crystal & symmetry & case & functional & remark & result \\
\hline
vanadium phosphide (10$\bar{1}$0) on an actinium chloride (10$\bar{1}$0) substrate & - & - & ML-r2SCAN+rVV10 with HSE06 band edges & this method failed a lab check & E$_c$ − E$_F$ at the interface 2.4 eV \\
MgTe$_3$O$_8$ & C2/c & oxygen self-interstitial, in the growth that favours it most & ML-r2SCAN with HSE06 band edges & further charges may be stable & E$_{form}$ (E$_F$ at midgap) 2.5 eV \\
GaAs$_{1-x}$Sb$_x$ (x = 0.5625)/In$_x$Al$_{1-x}$As (x = 0.25) heterojunction, coherently strained to (110)-oriented GaAs$_{0.625}$Sb$_{0.375}$ & - & - & ML-HSE06 with spin–orbit coupling & this method failed a lab check & VBO (GaAs$_{0.4375}$Sb$_{0.5625}$ relative to In$_{0.25}$Al$_{0.75}$As) 0.9 eV \\
Rb3MgNi2F9 & I4/mmm & - & ML-r2SCAN+U & - & conduction-band effective mass 12 mₑ \\
AlCaAgS$_3$ & I$\bar{4}$2d & (110) facet & ML-r2SCAN & - & ionization potential 5.7 eV \\
PbTiSr$_{17}$Ra$_3$O$_{24}$ & Pc & - & ML-r2SCAN & - & shear modulus G 48 GPa \\
V(110) on N-ended Ta2N(11−21) (ε-Fe2N structure) & - & - & ML-r2SCAN+rVV10 & this method failed a lab check & ideal work of separation (W$_{sep}$) 4.6 J/m2 \\
amorphous Sc0.5Zr0.5O1.27N0.32 on monolayer MoTe2 & - & - & ML-r2SCAN with hybrid band edges & a learned potential made the glass; this method failed a lab check & CBO (Sc$_{0.5}$Zr$_{0.5}$O$_{1.27}$N$_{0.32}$ relative to MoTe$_2$) 1.6 eV \\
LaAl0.5Y0.5O3/Ba0.5Pb0.5TiO3 on SrHfO3(001) & - & - & an ML model of a dielectric-dependent hybrid with spin–orbit coupling & this method failed a lab check & VBO (LaAl$_{0.5}$Y$_{0.5}$O$_3$ relative to Ba$_{0.5}$Pb$_{0.5}$TiO$_3$) -0.8 eV \\
LaIr$_2$–zinc oxide (000$\bar{1}$) interface & - & - & ML-r2SCAN with HSE06 band edges & this method failed a lab check & E$_c$ − E$_F$ at the interface 0.1 eV \\
In$_3$Nb$_4$Sc$_8$Si$_3$C$_6$ & C2/m & - & ML-r2SCAN & - & shear modulus G 80 GPa \\
gallium arsenide/gallium antimonide heterojunction, coherently strained to (001)-oriented InP & - & - & ML-HSE06 with spin–orbit coupling & this method failed a lab check & CBO (GaSb relative to GaAs) 0.6 eV \\
Zn$_2$Lu$_6$S$_{13}$ & Pc & sodium atom occupying a lutetium lattice site & an ML model of the study of a defect (r2SCAN, against HSE06's band edges, with one trapped carrier's self-interaction removed) & further charges may be stable & defect formation energy E$_f$ (E$_F$ at midgap, most favorable chemical potentials) 0.2 eV \\
BaSc2Fe9 & R-3m & (0001) surface & an ML model of the study of adsorption in HSE06 (starting from r2SCAN's structures) & - & energy of adsorption of HCOO from the Heyd–Scuseria–Ernzerhof (HSE06) functional -3.0 eV \\
MgBeInAsTe2 & P-1 & - & ML-r2SCAN+rVV10 & - & shear modulus G 21 GPa \\
Mn$_3$Re gate electrode on zirconia & - & - & ML-r2SCAN & a learned potential made the glass; this method failed a lab check & effective workfunction Φ$_{eff}$ 4.2 eV \\
a-C-W-B (35 at.% W and 8 at.% B, balance C, mass density 2.728 g cm⁻³) & - & - & ML-r2SCAN+rVV10 & a learned potential made the glass & E 407 GPa \\
bismuth(0001) on rutile-structured iridium oxide (101) & - & - & ML-r2SCAN+rVV10 & this method failed a lab check & ideal work of separation (W$_{sep}$) 1.2 J/m2 \\
Mn$_3$PdNi & Cm & - & ML-PBEsol & - & predicted E$_{gap}$ 0.0 eV \\
lithium iodide (100)/antimony trisulfide (100), coincidence cell 2 & - & - & ML-r2SCAN+rVV10 & this method failed a lab check & separation work 0.2 J/m2 \\
AgCsSe & Cmcm & at 300 K & ML-r2SCAN+rVV10 & - & isotopically pure κ$_{ph}$ 0.7 W m⁻¹ K⁻¹ \\
PtSiSb & Pbca & - & ML-r2SCAN+rVV10 & - & lattice contribution to the thermal conductivity at 300 K (directional average, single isotope per element, r2SCAN + BTE) 18 W m⁻¹ K⁻¹ \\
ordered Na$_{0.0625}$Li$_{1.9375}$S & R$\bar{3}$m & (02$\bar{2}$1) facet & ML-r2SCAN & - & surface formation energy 0.5 J/m2 \\
AlInCaO$_4$ & R3m & tin atom occupying an indium lattice site & ML-HSE06 & further charges may be stable & (+/0) charge transition level above the VBM 3.9 eV \\
stack with a mixed oxide of indium (75%) and titanium (25%) between amorphous SiO$_2$ and amorphous HfO$_2$ & - & - & ML-r2SCAN & a learned potential made the glass; this method failed a lab check; the HfO2 is largely crystalline & threshold voltage shift -0.11 V \\
Mo$_3$Mg gate electrode on silica & - & - & ML-r2SCAN & a learned potential made the glass & work per unit area to separate the interface without relaxation 1.5 J/m2 \\
Bi$_3$Y$_{15}$Sb$_3$P$_{10}$ & Cmmm & - & ML-r2SCAN & - & plasma energy 2.5 eV \\
titanium carbide & Fm$\bar{3}$m & (210) facet & ML-r2SCAN & - & Cl adsorption energy (r2SCAN) -1.1 eV \\
GaNaSiSe$_4$ & I$\bar{4}$ & (100) facet & ML-r2SCAN+rVV10 & - & ionization potential 6.2 eV \\
bilayer NbTe3 & - & - & ML-r2SCAN+rVV10 & this method failed a lab check & interfacial work of separation 0.41 J/m2 \\
MoInAl$_3$Ta$_3$C$_2$ & P6$_3$/mmc & - & ML-r2SCAN & - & plasma energy 3.7 eV \\
DyNaSe$_2$ & R$\bar{3}$m & cobalt atom occupying a dysprosium lattice site & ML-HSE06 & further charges may be stable; 4f levels left out & (+/0) charge transition level above the VBM 0.0 eV \\